Crystal, Symmetry, Case, Theory, Remark, Result
BaCaTlCuS2O, P-1, "Tl migration by the interstitial mechanism, charge: 1, path: the easiest", ML-r²SCAN on a learned potential's paths, -, activation energy for migration 0.14 eV
Nb5Te4 on ZnS(001), -, -, ML-r2SCAN meta-GGA, -, interfacial energy per unit area (γ_int) 0.44 J m⁻²
Na3Pu2HfSe6, C2/m, -, ML-r²SCAN+rVV10, -, modulus of rigidity 28.1 GPa
lithium oxide (111) covered by copper(111), -, -, ML-r²SCAN+rVV10 with HSE06 band edges, -, Schottky barrier height for electrons 5.14 eV
Zr3BN5, Pbam, -, ML-r2SCAN meta-GGA, -, r2SCAN electronic dielectric constant 8.8
Pm-3m TmTl(111) on R3m MoS2(0001), -, -, ML-r²SCAN+rVV10 with HSE06 band edges, this method failed a lab check; 4f levels left out, Schottky barrier height for electrons 0.49 eV
VNiGe, P63mc, -, ML-r2SCAN meta-GGA, -, plasma frequency 1.41 eV
ZrCr2/CdZnTe2(110) stack, -, -, ML-r²SCAN with HSE06 band edges, this method failed a lab check, Schottky barrier height for electrons 0.36 eV
Al11O15N, P1, "O vacancy, in the growth that favours it most", ML-r²SCAN with HSE06 band edges, further charges may be stable, formation energy with the Fermi level at midgap 1.47 eV
Bi2S3 bilayer, -, -, ML-r²SCAN+rVV10, this method failed a lab check, energy per unit area required to separate the layers 0.271 J m⁻²
orthorhombic TaGa2Ge2, Pmma, -, ML-r2SCAN meta-GGA, -, estimated band gap E_g 0.00 eV
triclinic LiSiLaS4, P-1, "V_Si, growth conditions giving the lowest defect formation energy", ML-r²SCAN with HSE06 band edges, further charges may be stable, formation energy with the Fermi level at midgap 1.75 eV
orthorhombic KTl2, Imma, -, ML-DFT (PBEsol), -, modulus of rigidity 8.4 GPa
monoclinic ordered HfTe1.2S0.8, C2/m, -, ML-r2SCAN meta-GGA, -, direction-averaged coefficient of linear thermal expansion (CLTE) at 300 K 13.8 ppm/°C
rhombohedral InFeN2, R3m, -, ML-HSE06 hybrid DFT, -, estimated band gap E_g 1.69 eV
B0.82Ca0.18Ox glass, -, -, ML-r²SCAN with HSE06's shift, a learned potential made the glass; this method failed a lab check, estimated optical gap E_opt from Tauc extrapolation 7.20 eV
amorphous Fe61W31Sc8, -, -, ML-r2SCAN meta-GGA, a learned potential made the glass, E_form 0.28 eV atom⁻¹
triclinic TlGeTaS5, P-1, -, ML-r²SCAN+rVV10, -, incompressibility 25.3 GPa
amorphous Al53Mg41Ta6 oxide, -, -, ML-r2SCAN meta-GGA, a learned potential made the glass, E_form -3.01 eV atom⁻¹
orthorhombic Hf2NbN3, Pmma, -, ML-r2SCAN meta-GGA, -, electrical resistivity at 300 K 36.7 μΩ-cm
hexagonal Sr3YPt12Au4, P-6m2, -, ML-r2SCAN meta-GGA, -, incompressibility 154 GPa
trigonal AgTa2S4, P-3m1, -, ML-r²SCAN+rVV10, -, incompressibility 70 GPa
monoclinic K12Ti12TeS29 (201), C2, from the bulk band edges, ML-r²SCAN+rVV10, -, ionization potential (IP) 5.06 eV
tetragonal HfTiPt4Zn2 (113), P4/mmm, -, ML-DFT (PBEsol), -, vacuum work function 4.50 eV